Q: What does ML-r2SCAN meta-GGA give for ZnDy2PrNO4 (P-1)?
A: The mean lattice thermal conductivity with one isotope of each element at 300 K by the Boltzmann equation in r2SCAN is 3.6 W/(m K).

Task: estimate the ML-r2SCAN meta-GGA result for MoNa3O4F (P4/nmm) (calculated at 300 K).
Answer: isotopically pure lattice thermal conductivity 1.58 W/(m K)

Q: What does ML-r2SCAN meta-GGA give for RbZn2BO3Cl2 (R32) (calculated at 300 K)?
A: The isotopically pure lattice thermal conductivity is 1.02 W/(m K).

Task: estimate the ML-r2SCAN meta-GGA result for SrGa(BO3)F2 (P-62c).
Answer: mean lattice thermal conductivity with one isotope of each element at 300 K by the Boltzmann equation in r2SCAN 1.41 W/(m K)

Q: What does ML-r2SCAN meta-GGA give for Al2MgGeN4 (P-3m1) (temperature: 300)?
A: The mean lattice thermal conductivity with one isotope of each element at 300 K by the Boltzmann equation in r2SCAN is 63 W/(m K).

Q: What does ML-r2SCAN meta-GGA give for CdSrPF (P1)?
A: The mean lattice thermal conductivity with one isotope of each element at 300 K by the Boltzmann equation in r2SCAN is 2.34 W/(m K).

Task: estimate the ML-r2SCAN+rVV10 result for W4Mo2S3O9 (P63/mmc) (temperature: 300).
Answer: mean lattice thermal conductivity with one isotope of each element at 300 K by the Boltzmann equation in r2SCAN 46 W/(m K)

Task: estimate the ML-r2SCAN meta-GGA result for LaP2 (lanthanum diphosphide) (P21/c) (calculated at 300 K).
Answer: isotopically pure lattice thermal conductivity 5.3 W/(m K)

Task: estimate the ML-r2SCAN meta-GGA result for ZnMgLi2P2 (I-42d).
Answer: mean lattice thermal conductivity with one isotope of each element at 300 K by the Boltzmann equation in r2SCAN 4.3 W/(m K)

Q: What does ML-r2SCAN+U give for TiFe3La3BaO12 (R3) (calculated at 300 K)?
A: The isotopically pure lattice thermal conductivity is 2.54 W/(m K).

Q: What does ML-r2SCAN+U give for CrNaCl4 (Imma) (calculated at 300 K)?
A: The isotopically pure lattice thermal conductivity is 1.74 W/(m K).

Task: estimate the ML-r2SCAN+U result for FeCr2O4 (I41/amd) (at 300 K).
Answer: isotopically pure lattice thermal conductivity 19.1 W/(m K)

Q: What does ML-r2SCAN+U give for Co2NiHfO6 (I4/m) (at 300 K)?
A: The isotopically pure lattice thermal conductivity is 13.5 W/(m K).

Task: estimate the ML-r2SCAN+rVV10 result for Bi2S2ICl (P4/nmm) (temperature: 300).
Answer: mean lattice thermal conductivity with one isotope of each element at 300 K by the Boltzmann equation in r2SCAN 1.61 W/(m K)

Task: estimate the ML-r2SCAN+rVV10 result for CuPS2 (P3m1).
Answer: mean lattice thermal conductivity with one isotope of each element at 300 K by the Boltzmann equation in r2SCAN 5.9 W/(m K)

Task: estimate the ML-r2SCAN meta-GGA result for Zn4P6N12O (I-43m) (calculated at 300 K).
Answer: isotopically pure lattice thermal conductivity 29.3 W/(m K)

Q: What does ML-r2SCAN meta-GGA give for Cr2Cs2BrClO6 (Cmcm) (calculated at 300 K)?
A: The isotopically pure lattice thermal conductivity is 0.61 W/(m K).

Task: estimate the ML-r2SCAN meta-GGA result for Zr3Ni4Bi4 (I-42m) (at 300 K).
Answer: isotopically pure lattice thermal conductivity 7.1 W/(m K)

Q: What does ML-r2SCAN+U give for MnCrF5P (C2/c) (calculated at 300 K)?
A: The isotopically pure lattice thermal conductivity is 1.72 W/(m K).

Task: estimate the ML-r2SCAN meta-GGA result for Cs4SiTe4 (P21) (calculated at 300 K).
Answer: isotopically pure lattice thermal conductivity 0.240 W/(m K)

Task: estimate the ML-r2SCAN meta-GGA result for BiCa2SbO6 (R3) (calculated at 300 K).
Answer: isotopically pure lattice thermal conductivity 3.6 W/(m K)

Task: estimate the ML-r2SCAN meta-GGA result for AgCr5S4O4 (P-4) (temperature: 300).
Answer: mean lattice thermal conductivity with one isotope of each element at 300 K by the Boltzmann equation in r2SCAN 4.3 W/(m K)

Task: estimate the ML-r2SCAN+rVV10 result for Bi2ScSbSe6 (P21/m) (temperature: 300).
Answer: mean lattice thermal conductivity with one isotope of each element at 300 K by the Boltzmann equation in r2SCAN 1.27 W/(m K)

Task: estimate the ML-r2SCAN meta-GGA result for Lu5Y11O24 (P1) (temperature: 300).
Answer: mean lattice thermal conductivity with one isotope of each element at 300 K by the Boltzmann equation in r2SCAN 10.0 W/(m K)

Task: estimate the ML-r2SCAN+rVV10 result for SrGa2Sb2 (P2/m) (temperature: 300).
Answer: mean lattice thermal conductivity with one isotope of each element at 300 K by the Boltzmann equation in r2SCAN 3.8 W/(m K)

Q: What does ML-r2SCAN meta-GGA give for Sc7Ge2BiSe14 (Pmm2)?
A: The mean lattice thermal conductivity with one isotope of each element at 300 K by the Boltzmann equation in r2SCAN is 1.65 W/(m K).

Q: What does ML-r2SCAN meta-GGA give for Ba8TeAs4Se (C2) (temperature: 300)?
A: The mean lattice thermal conductivity with one isotope of each element at 300 K by the Boltzmann equation in r2SCAN is 0.89 W/(m K).

Task: estimate the ML-r2SCAN+rVV10 result for Dy2KCsO4 (P1) (temperature: 300).
Answer: mean lattice thermal conductivity with one isotope of each element at 300 K by the Boltzmann equation in r2SCAN 3.3 W/(m K)

Task: estimate the ML-r2SCAN+rVV10 result for Nb3Mn3Ra2Te3At4 (Fmm2).
Answer: mean lattice thermal conductivity with one isotope of each element at 300 K by the Boltzmann equation in r2SCAN 0.80 W/(m K)

Task: estimate the ML-r2SCAN meta-GGA result for TaNaO2 (P63/mmc) (temperature: 300).
Answer: mean lattice thermal conductivity with one isotope of each element at 300 K by the Boltzmann equation in r2SCAN 43 W/(m K)

Task: estimate the ML-r2SCAN meta-GGA result for Be4SeS3 (I212121) (temperature: 300).
Answer: mean lattice thermal conductivity with one isotope of each element at 300 K by the Boltzmann equation in r2SCAN 64 W/(m K)

Task: estimate the ML-r2SCAN+rVV10 result for KSbS2 (P21/c) (at 300 K).
Answer: isotopically pure lattice thermal conductivity 0.89 W/(m K)